Estimates only: a machine-learned model predicted what each named method would give, and no value below is a calculation or measurement. Some random noise has been added.

We report the estimated r2SCAN segregation energy per atom (most stable interface position minus a position inside the semiconductor) for the In-on-Si substitution sitting between the amorphous Ta0.9Nb0.1O2.5 film and the Si(001) surface (remark: an idealized interface; a learned potential made the glass) as about -0.44 eV.
Entry for the W interstitial at an interface site in the Pd5B2 (relaxed from COD 1525620)/Si(111) stack (remark: an idealized interface): estimated r2SCAN best-site segregation energy (interface minus semiconductor interior) = -1.8 eV.
Result for the Gd3Si5/SiGe(110) interface with a single Nb interstitial (remark: an idealized interface), estimated r2SCAN level, interfacial segregation energy: -2.3 eV.
Within the estimated r2SCAN approximation, the interfacial segregation energy for the Cr interstitial where ZrSi (FeB type) meets Ge(001) (remark: an idealized interface) takes the value -2.55 eV.
The predicted bulk-to-interface segregation energy for Mo at an interstitial site placed at the La-on-Si(001) interface (remark: an idealized interface), using estimated r2SCAN, is -1.78 eV.
The estimated r2SCAN result for the segregation energy (best interface site versus semiconductor bulk, negative values favour pile-up) of an extra Ag atom between lattice sites placed at the YPb3-on-Ge(001) interface (remark: an idealized interface) is about -2.0 eV.
If you need the minimum segregation energy (interface minus semiconductor interior, at the most favourable site) for one N atom in an interstitial position placed at the ZrAg-on-Si(001) interface (remark: an idealized interface), estimated r2SCAN gives about -2.7 eV.
The estimated r2SCAN interface segregation energy (referenced to the dopant inside the semiconductor, negative if the best interface site attracts it) for As at a site normally held by Si sitting between the NiGa film and the Si(111) surface (remark: an idealized interface) is -0.4 eV.
The segregation energy per atom (most stable interface position minus a position inside the semiconductor) that estimated r2SCAN assigns to an interface between Yb and SiGe(110) containing S at an interstitial site (remark: an idealized interface) is -5.6 eV.
According to estimated r2SCAN, the segregation energy per dopant atom for an interface between ScAs and Si(001) containing Se on a host lattice site (remark: an idealized interface) equals -1.7 eV.
